Calculated results with some random noise added

Within approximate DFT-r2SCAN, fluorine interstitial migration in O3SrTi (I4/mcm, no. 140) (tetragonal, charge state +1) (remark: r2SCAN's barrier changed by +0.56 eV from the smaller supercell to the larger, so it may not be converged in the cell's size; At the highest saddle the closed shell isn't the lowest electronic state) is found to have a 3D migration barrier of 2.94 eV.
Within approximate DFT-HSE06, N on Si's site next to Sn on Si's site in diamond cubic Si (Fd-3m) is found to have a pair binding energy (energy cost of separating the pair) for neutral pair from neutral constituents of 0.37 eV.
A nearest-neighbor P(S)–V(Mo) pair in molybdenite (MoS2) (P63/mmc, no. 194) was studied in approximate DFT-HSE06 (remark: P_S–v_Mo(0) can rearrange into a lower defect; P_S–v_Mo(-1) can rearrange into a lower defect; P_S–v_Mo can rearrange into a lower defect), where its (0/-) CTL below the CBM equals 1.55 eV.
Sn migration by the interstitial mechanism in TiO2 (P42/mnm) (rutile, charge +4) was studied in approximate DFT-r2SCAN, where its migration barrier E_m in the [1 0 0] direction equals 1.44 eV.
Within approximate DFT-HSE06, a nearest-neighbor Y(Hf)–H(i) pair in baddeleyite-type HfO2 is found to have a pair binding energy (energy cost of separating the pair) for E_F at the CBM of -0.3 eV.
A nearest-neighbor Si(Ga)–V(N) pair in wurtzite GaN was studied in approximate DFT-HSE06, where its pair binding energy (energy cost of separating the pair) for (Si(Ga)-V(N)) (q = 0) formed from Si(Ga) (q = +1) + V(N) (q = -1) equals -0.15 eV.
Within approximate DFT-HSE06, a nearest-neighbor B(Ga)–Sn(Ga) pair in zinc-blende AsGa is found to have a pair binding energy (energy cost of separating the pair) for E_F at midgap of -0.13 eV.
Within approximate DFT-HSE06, a nearest-neighbor F(O)–V(O) pair in C-type O3Sc2 is found to have a pair binding energy (energy cost of separating the pair) for (F(O)-V(O)) (q = -1) formed from F(O) (q = -1) + V(O) (q = 0) of 0.15 eV.
Within approximate DFT-HSE06, a nearest-neighbor Hf(Al)–Si(Al) pair in θ-Al2O3 is found to have a pair binding energy (energy cost of separating the pair) for E_F at the VBM of -0.6 eV.
A nearest-neighbor Nb(Sn)–V(Sn) pair in rutile O2Sn was studied in approximate DFT-HSE06 (remark: Nb_Sn–v_Sn(+1) can rearrange into a lower defect; the host may rearrange around Nb_Sn–v_Sn(+1); Nb_Sn–v_Sn can rearrange into a lower defect; v_Sn(0) can rearrange into a lower defect; the host may rearrange around v_Sn(0); v_Sn can rearrange into a lower defect), where its pair binding energy (energy cost of separating the pair) for (Nb(Sn)-V(Sn)) (q = +1) formed from Nb(Sn) (q = +1) + V(Sn) (q = 0) equals 1.73 eV.
Within approximate DFT-HSE06, a nearest-neighbor La(Hf)–H(i) pair in ordered Hf0.5Zr0.5O2 (Pc, no. 7) (ordered alloy structure) is found to have a pair binding energy (energy cost of separating the pair) for neutral pair from neutral constituents of 5.22 eV.
A nearest-neighbor Ag(Zn)–V(S) pair in zinc-blende SZn was studied in approximate DFT-HSE06, where its (+/-) CTL above the VBM equals 1.85 eV.
Within approximate DFT-HSE06, Ga migration by the interstitial mechanism in SiC (P63mc) (4H, charge +3) is found to have a migration barrier in the (0 0 1) plane of 1.61 eV.
Within approximate DFT-HSE06, Zn on Al's site next to Zn on Al's site in wurtzite AlN (P63mc) is found to have a pair binding energy (energy cost of separating the pair) for (Zn(Al)-Zn(Al)) (q = +1) formed from Zn(Al) (q = 0) + Zn(Al) (q = +1) of 0.61 eV.
C on N's site next to C on N's site in h-BN (P63/mmc) was studied in approximate DFT-HSE06, where its (+/0) CTL above the VBM equals 0.86 eV.
N on P's site next to Te on P's site in zinc-blende GaP (F-43m) was studied in approximate DFT-HSE06 (remark: the host may rearrange around N_P–Te_P(-1)), where its pair binding energy (energy cost of separating the pair) for (N(P)-Te(P)) (q = -1) formed from N(P) (q = 0) + Te(P) (q = +1) + 2 e⁻ equals 1.17 eV.